Estimates from a network trained on simulations for materials that may not exist (not first-principles results).

Within ML-r²SCAN, LiTi2Se3 in R-3c is found to have a bulk modulus of 63 GPa. Within ML-PBEsol+U, In3OF5 in C2/m (remark: without LO-TO splitting) is found to have a highest zone-center phonon of 577 cm-1. Within ML-r²SCAN, Y2O3-SiO2-TiO2 glass (molar ratio 30.7:61.4:7.8) (remark: a learned potential made the glass) is found to have a formation energy of -3.4 eV/atom. the Os3Nb/a-ZrO2 interface was studied in ML-r²SCAN (remark: a learned potential made the glass; this method failed a lab check), where its effective work function equals 4.3 eV. Within ML-HSE, Ca3Cu2Zn2P4(0001) in P-3m1 (from the bulk band edges) is found to have an ionization potential of 3.8 eV. Within ML-r2SCAN+rVV10 with HSE06 band edges, the TiSe2–monolayer WSi2N4 interface (remark: this method failed a lab check) is found to have an electron barrier of 2.3 eV. CuLa4Sn3Te4 in P-42m was studied in ML-GGA-PBEsol, where its shear modulus equals 32 GPa. Within ML-r²SCAN, Co68Ni15Sc10P7 glass (remark: a learned potential made the glass) is found to have a density of 7.7 g/cm³. The (10-13) surface of LaZn2Se2 in P-3m1 was studied in ML-r²SCAN, where its work function equals 3.4 eV. Within ML-r²SCAN, Mo3Si4N9 in I-43m is found to have a plasma frequency of 1.4 eV. Sc4Os3In(100) in Cmmm was studied in an ML model of the study of adsorption in HSE06 (starting from r2SCAN+rVV10's structures), where its adsorption energy of H by HSE06 equals -1.3 eV. Li8Nb2Tl2IrO12 in P321 was studied in ML-r²SCAN, where its electron effective mass equals 14 m_e. Pm-3m ScAl3(100) on I-43d Bi4Si3O12(100) was studied in ML-r2SCAN+rVV10 with HSE06 band edges (remark: this method failed a lab check), where its electron barrier equals 2.0 eV. LaGd3Hg2O8 in I-4m2 was studied in ML-r2SCAN, without spin-orbit coupling, over all directions, where its electron effective mass equals 0.5 m_e. Within ML-HSE, the (101) surface of AgScIn2O8·2H2O in P-1 (from the bulk band edges) is found to have an ionization potential of 7.5 eV. TiN(001)/scheelite-type LiYF4(101) was studied in ML-r2SCAN+rVV10 (remark: this method failed a lab check), where its work of separation equals 0.7 J/m².